# Properties predicted by machine learning for known or invented materials

ML-DFT (r2SCAN) run on tetragonal TaPd3 (I4/mmm), (001) face finished: workfunction = 4.43 eV
ML-DFT (r2SCAN) run on orthorhombic TaSi (Cmme), (100) face finished: workfunction = 4.32 eV
ML-DFT (r2SCAN) run on orthorhombic Hf8ZrAl6 (Aem2), (010) face finished: workfunction = 4.32 eV
ML-DFT (r2SCAN) run on Hf2Zr12Nb6Ge9 (R3m), (11-20) surface finished: workfunction = 3.74 eV
ML-DFT (PBEsol) run on monoclinic Sc4YON4 (C2/m), (31-2) face finished: workfunction = 1.99 eV
ML-DFT (r2SCAN) run on cubic TiSi (Pm-3m), (210) face finished: workfunction = 4.18 eV
ML-DFT (r2SCAN) run on tetragonal Sr3CdO (P4/mmm), (001) face finished: workfunction = 2.90 eV
ML-r²SCAN+rVV10 run on Zr5HfSe4 (I4/m), (310) surface finished: workfunction = 3.41 eV
ML-DFT (r2SCAN) run on Ni2TaSi (Pnma), (013) surface finished: workfunction = 4.62 eV
ML-DFT-LDA run on TaMnB2 (Pnma), (010) surface finished: workfunction = 4.65 eV
ML-DFT (r2SCAN) run on tetragonal ScWO (P4/nmm), (001) face finished: workfunction = 1.93 eV
ML-r²SCAN+rVV10 run on monoclinic TiWTe4 (P2_1/m), (101) face finished: workfunction = 4.85 eV